Machine-learning estimates, not calculations

## h-BN (P63/mmc), Ge on B's site next to interstitial Na
surrogate HSE06 results
complex binding energy (> 0 is attractive) for Ge_B′ + Naᵢ• → (Ge_B–Naᵢ)×: 1.95 eV

## 2H-molybdenum disulphide, Hf_Mo-Sr_Mo complex
surrogate HSE06 results
complex binding energy (> 0 is attractive) for neutral defects: 0.92 eV

## α-tin monoxide, Nb_Sn-Ta_Sn complex
estimated HSE06 results
complex binding energy (> 0 is attractive) for Fermi energy at mid-gap: -0.21 eV

## β-silicon carbide, Al_Si-Oᵢ complex
ML-estimated HSE06 results
complex binding energy (> 0 is attractive) for Al_Si′ + Oᵢ× → (Al_Si–Oᵢ)′: 0.09 eV